Estimates for ideal, clean interfaces

TaRuSb(110) (F-43m) covered by K2O(110) (Fm-3m) by surrogate r2SCAN+rVV10 => ideal work of separation 2.5 J m⁻²
ZrTe2(0001) (P-3m1) covered by ZrTe5(010) (Cmcm) by surrogate r2SCAN+rVV10 => ideal work of separation 0.2 J m⁻²
HoRh(111) (Pm-3m) covered by Li(110) (Im-3m) by surrogate r2SCAN+rVV10 => ideal work of separation 2 J m⁻²
Ga2O3(10-11) (R-3c) covered by SrGeTeO6(11-20) (P312) by surrogate r2SCAN+rVV10 => ideal work of separation 1.7 J m⁻²
Cs2PbCl6(100) (Fm-3m) covered by AlN(11-20) (P6_3mc) by surrogate r2SCAN+rVV10 => ideal work of separation 0.4 J m⁻²
AgCu2PS4(010) (Pmn2_1) covered by Ti5Si3(0001) (P6_3/mcm) by surrogate r2SCAN+rVV10 (remark: this method failed a lab check: work of separation) => ideal work of separation 2.7 J m⁻²
Pm-3m LaZn(111) on Cmc21 Al4CO4(110) by surrogate r2SCAN+rVV10 (remark: this method failed a lab check: work of separation) => ideal work of separation 1.9 J m⁻²
Pnma YAlO3(110) on P-3m1 Pr2O2Se(0001) by surrogate r2SCAN+rVV10 => ideal work of separation 1.4 J m⁻²